Estimates, from a fitted model

# ML-estimated bandgap [eV]; ML-estimated volume per atom [Å³ per atom]; ML-estimated melting temperature T_m [K]; ML-estimated Debye temperature [kelvins]
Tm₀.₃₇Lu₀.₆₃VO₄ 3.64 12.9 1990 410
Rb₄(CuS₅)₃ 1.74 25 702 198
As₄SnSe₇ 1.17 25 709 205
CsPtAgS3 1.55 26 985 152
NaSm(WO4)2 4.32 13.0 1521 325
Hg₀.₉₇Mn₀.₀₃GaBr₄ 3.31 33 537 121
La2MoCoO6 0.38 12.5 1887 390
Bi₄BrCl₃OS₃ 1.85 24 792 163
Na₂Cr₂Pb₃O₁₀ 2.11 15.7 996 243
CuSb0.8Al0.2Se2 1.06 23 878 211
K₃Y₃Te₃As₃P₁₁ 1.25 25 1147 243
IrSe1.9O0.1 0.80 18.9 1515 248
MgCr₂CdTe₅ 0.60 28 1214 182
CsSn0.48Ge0.52Br3 1.99 37 702 140
hexagonal N₁.₇₅O₀.₂₅ [#194] 4.23 13.9 190 196
SrFeSeF 1.71 18.6 1487 269
Li₀.₂₂Zn₀.₈Ge₁.₂Ga₀.₇₈N₃ 3.17 11.6 1698 591
Ba(CaN)₂ 2.06 21 1495 316
In₀.₉Ga₀.₁As₀.₀₉P₀.₉₁ 1.38 25 1239 304
Na₀.₉₅Li₀.₀₅TcO₄ 3.31 14.1 720 285
GaO 3.39 14.7 1619 375
RbSm2Cu0.4Au0.6S4 [Cmcm] 1.90 25 1492 237
RbF₀.₉₅Cl₀.₀₅ 9.74 23 1037 225
Ca₃In₂P₄ 1.48 24 1517 322
K₂LiNbS₄ 3.03 26 1058 209
InHg₅BS₈ 1.92 23 936 157
TmPS 1.15 18.9 1876 349
NaCrNiTe₂S 0.31 22 1064 206
LaCuS₃ 1.42 20 1331 300
La₂Co₂S₂O₃ 1.49 15.9 1772 320
triclinic Cs₂CdSb₄Se₈ [#2] 1.52 31 856 146
Ge₂CSe 1.32 19.9 842 237